# Learned estimates of DFT results for materials that may not exist (not simulated directly)

Compound, Space group, Case, Theory, Predicted gap at face [eV]
TiCoBi, F-43m, (100) surface, ML-DFT (r2SCAN), 0.10
LaBO3, Pnma, (010) surface, ML-DFT (r2SCAN), 4.50
LiY(CN2)2 (010), "Pbcn, orthorhombic", -, ML-DFT (r2SCAN), 3.78
Rb3Tl2Cl9 (11-20), "R-3c, rhombohedral", -, ML-r2SCAN+rVV10, 2.54
Sr6AlN5, P63/mcm, (10-12) surface, ML-DFT (r2SCAN), 0.29
Ti3N4 (001), "Pnma, orthorhombic", -, ML-DFT (r2SCAN), 0.83
CaAl2F8 (001), "C2/m, monoclinic", -, ML-r2SCAN+rVV10, 7.21
BaSrGa2Se5 (010), "Pca21, orthorhombic", -, ML-r2SCAN+rVV10, 1.61
PaO(NbO4), "F-43m, cubic", (210) surface, ML-DFT (r2SCAN), 2.21
CrAs(PO4)2, P21/m, (011) surface, ML-r2SCAN+U, 1.50
Sr3Sn2O5, Immm, (001) surface, ML-r2SCAN+U, 0.91
Ca2BiScO6, C2/m, (001) surface, ML-r2SCAN+U, 1.86
SrHfN2 (10-17), "R-3m, rhombohedral", -, ML-DFT (r2SCAN), 0.58
Nb2O5 (100), "C2/m, monoclinic", -, ML-DFT (r2SCAN), 1.62
SrB4N5H (001), "P21/c, monoclinic", -, ML-DFT (r2SCAN), 2.87
Mg2NbV4O12, Imma, (110) surface, ML-r2SCAN+U, 0.59
Ac2La2S3N2 (101), "P21, monoclinic", -, ML-r2SCAN+rVV10, 1.45
La2S3 (201), "Pnma, orthorhombic", -, ML-r2SCAN+rVV10, 1.10
C12H36InBiI12N4 (001), "P-1, triclinic", -, ML-r2SCAN+rVV10, 2.62
CsLiO (001), "I4/mmm, tetragonal", -, ML-r2SCAN+rVV10, 1.54
Sr3Zn5Sn12Te16S4 (111), "P1, triclinic", -, ML-r2SCAN+rVV10, 0.73
KBeAlTe3 (010), "Cm, monoclinic", -, ML-r2SCAN+rVV10, 1.95
Hf2Mg3AlInO10 (110), "Cmcm, orthorhombic", -, ML-DFT (r2SCAN), 3.61
Ba2Ra2GaAgO10 (001), "Cm, monoclinic", -, ML-DFT (r2SCAN), 1.02